Surrogate-model predictions

## zinc-blende GaAs, V_As-Fe_i pair
ML-estimated HSE06 results
binding energy (Fermi level at mid-gap): 1.24 eV

## alpha-quartz SiO2 (P3221), Na_Si substitutional defect and Ga occupying one Si site on neighbouring sites
ML-HSE06 results
remark: shallow levels aren't counted
E(+1/0) − E_VBM: 1.45 eV

## monoclinic ZrO2, zirconium replacing an oxygen atom beside substitutional germanium on the zirconium sublattice
ML-estimated HSE06 results
fixed-charge binding energy for Ge_Zr(-2) + Zr_O(+1) → Ge_Zr–Zr_O(-1): 2.79 eV

## HfO2 (Pca21), B replacing a Hf atom paired with a vacant O site
surrogate HSE06 results
complex binding energy, B_Hf(-2) + v_O(0) → B_Hf–v_O(-2): 0.82 eV

## ZnTe (F-43m), single Fe interstitial and the C-on-Zn substitution on neighbouring sites
estimated HSE06 results
binding energy (positive if they attract) (between neutral defects): 0.7 eV

## cubic Sc2O3, Cr_i-Li_i pair
surrogate HSE06 results
binding energy (positive if they attract) (between neutral defects): 0.78 eV

## quartz-type GeO2, Mn_Ge-N_O complex
ML-predicted HSE06 results
remark: shallow levels aren't counted
transition level above valence band (-1/-2): 5.15 eV

## wurtzite ZnO, Ni_i defect paired with substitutional Te on the O site at nearest-neighbour distance
ML-predicted HSE06 results
binding energy when E_F lies at the valence band's top: -0.3 eV

## 2H-WS2 (P63/mmc), N atom at an interstitial site beside a F interstitial
surrogate HSE06 results
binding energy (positive if they attract) (F_i(-1) + N_i(+1) → F_i–N_i(0)): 1.06 eV

## α-Al2O3, 1NN complex of one Ag atom in place of a host Al atom with the Zr-on-Al substitution
surrogate HSE06 results
remark: shallow levels aren't counted
energy of the +2/+1 transition above the valence band top: 0.02 eV

## hafnon, HfSiO4, Sb_Si substitution paired with Si at a Hf site
surrogate HSE06 results
binding energy (positive if they attract) (Sb_Si(-1) + Si_Hf(-2) → Sb_Si–Si_Hf(-3)): 0.82 eV

## 4H-SiC, Mg on the Si sublattice with a single N atom replacing Si as its nearest neighbour
estimated HSE06 results
remark: shallow levels aren't counted
ε(+1/0) referenced to the valence band edge: 0.37 eV

## Si (Fd-3m), interstitially diffusing W [0], diamond-cubic
surrogate r2SCAN results
rate-limiting migration barrier: 1.93 eV

## tetragonal SrTiO3, W on Ti's site next to interstitial N
ML-HSE06 results
charge-conserving binding energy for W_Ti(+1) + N_i(-1) → W_Ti–N_i(0): 0.26 eV

## GaN, Lu in interstitial configuration with charge +1, wurtzite
surrogate r2SCAN results
migration barrier: 1.75 eV

## In0.5Ga0.5As, with In and Ga in alternate (001) planes (the real alloy is mostly random), Hf interstitial [+2]
ML-estimated r2SCAN results
energy barrier for diffusion (excluding formation): 1.15 eV

## cubic CeO2, Nb-on-Ce substitution and Mg at a site normally held by Ce on neighbouring sites
ML-HSE06 results
complex binding energy for total charge -2: 0.32 eV

## germanium, Bi-on-Ge substitution as a nearest neighbour of a single O interstitial
ML-HSE06 results
neutral binding energy: 0.01 eV

## c-BN, interstitial Co atom with substitutional As on the B site as its nearest neighbour
ML-predicted HSE06 results
binding energy at E_F = the conduction band's bottom: 2.08 eV

## crystalline InGaZnO4, with Ga and Zn ordered in rows, complex of Fe substituting for In and a F atom at an interstitial site
surrogate HSE06 results
binding energy evaluated at the valence band's top: 0.02 eV

## diamond, Sn_C-Cl_i complex
ML-HSE06 results
binding energy (positive if they attract) (Fermi level at the valence band's top): 0.47 eV

## InP, interstitially diffusing Cr, q = +2, zinc-blende
ML-predicted r2SCAN results
migration energy: 0.96 eV

## wurtzite AlN, interstitial Fe with H at an interstitial site as its nearest neighbour
ML-predicted HSE06 results
remark: shallow levels aren't counted
transition level above valence band (+2/+1): 2.21 eV

## 2H-WSe₂ (P6₃/mmc), Cl at an interstitial site paired with vanadium at an interstitial site
ML-predicted HSE06 results
remark: shallow levels aren't counted
transition level above valence band (+3/+2): 0.21 eV

## zinc-blende GaSb (F-43m), complex of substitutional Al on the Ga sublattice and a Sb vacancy
estimated HSE06 results
binding energy (attraction positive) for Al_Ga(0) + v_Sb(-1) → Al_Ga–v_Sb(-1): 0.27 eV

## ZnSe (F-43m), iron migration by the interstitial mechanism, zinc-blende, charge +1
estimated r2SCAN results
long-range migration barrier: 0.46 eV

## rock-salt TiC, W_Ti-V_Ti pair
surrogate r2SCAN results
migration energy: 5.5 eV

## bixbyite Y2O3, one H atom in an interstitial position and Nb on the Y sublattice on neighbouring sites
estimated HSE06 results
remark: shallow levels aren't counted
transition level above valence band (+1/0): 4.04 eV

## BeO (P63mc), Y interstitial in charge state +3, wurtzite
ML-r2SCAN results
rate-limiting migration barrier: 2.03 eV

## SiGe, ordered as zinc blende (the real alloy is random), Sb_Si-Cu_i pair
estimated HSE06 results
binding energy with pair and constituents neutral: 0.67 eV

## zinc-blende ZnS, La on Zn's site next to interstitial Be
surrogate HSE06 results
charge-neutral pair binding energy: 0.33 eV

## HfZrO4 (Pc), complex of a single Ag atom replacing Zr and P substituting for O at nearest-neighbour separation, an ordered alloy
ML-estimated HSE06 results
remark: shallow levels aren't counted
thermodynamic charge transition level (+2/0) from the valence band: 2.67 eV